(S12H10O4N2)Cl2 (space group C2) by ML-r2SCAN+rVV10 → valence-band hole effective mass 5.6 m_0
tungsten in aluminum at 800 K by ML-r2SCAN → GB segregation free energy -0.35 eV
ZrGe/Ga2AsP (001) metal-semiconductor junction by ML-r2SCAN → specific interface energy γi 0.43 J/m2
glassy La–Ti–O (27.3 at.% La, 10.6 at.% Ti and 62.1 at.% O) by ML-r2SCAN with HSE06's shift (remark: a learned potential made the glass; this method failed a lab check) → estimated Tauc optical gap 4.69 eV
Mg2Pd2In (space group P4/mbm) by ML-r2SCAN → electrical resistivity at 300 K 10.5 μΩ-cm
Na5C4S2 (space group P-3m1) by ML-r2SCAN+D4 → bulk modulus 48.1 GPa
glassy Si–Ti–O–N (19.8 at.% Si, 17.5 at.% Ti, 38.9 at.% O and 23.8 at.% N) by ML-r2SCAN (remark: a learned potential made the glass) → form. energy -2.17 eV/atom
ScTi8In3Si2N6 (space group P4/mmm) by ML-r2SCAN → estimated VBM–CBM gap 0.00 eV